Estimated by a model fitted to DFT

compound & space group & system & functional & remark & result \\
\hline
ordered Hf$_{0.5}$Zr$_{0.5}$O$_{2}$ & Pc & (Te$_\text{O}$ + Lu$_\text{Hf}$) complex, ordered alloy phase & ML-predicted HSE06 & shallow levels aren't counted & E(3+/5+) - E$_{VBM}$ 1.06 eV \\
monoclinic HfO2 & P21/c & interstitial Cu next to interstitial H & ML-predicted HSE06 & shallow levels aren't counted & E(2-/0) - E$_{VBM}$ 5.2 eV \\
wurtzite GaN & - & (Ti$_\text{Ga}$ + Re$_\text{Ga}$) complex & estimated HSE06 & shallow levels aren't counted & E(2+/3+) - E$_{VBM}$ 1.09 eV \\
4H-SiC & P63mc & Pt on Si's site next to Te on C's site & estimated HSE06 & shallow levels aren't counted & E(0/+) - E$_{VBM}$ 1.53 eV \\
cubic Y$_{2}$O$_{3}$ & - & (Ti$_\text{Y}$ + C$_\text{Y}$) complex & surrogate HSE06 & shallow levels aren't counted & E(-/+) - E$_{VBM}$ 3.98 eV \\
wurtzite AlN & - & (Sc$_\text{Al}$ + Fe$_\text{Al}$) complex & ML-HSE06 & shallow levels aren't counted & E(0/+) - E$_{VBM}$ 0.49 eV \\
β-Ga$_{2}$O$_{3}$ & - & (Y$_\text{Ga}$ + Te$_\text{O}$) complex & ML-predicted HSE06 & shallow levels aren't counted & E(0/2+) - E$_{VBM}$ 1.74 eV \\
Hf1 O4 Si1 & I4$_{1}$/amd & (V$_\text{Si}$ + La$_\text{Hf}$) complex & estimated HSE06 & shallow levels aren't counted & E(0/+) - E$_{VBM}$ 0.71 eV \\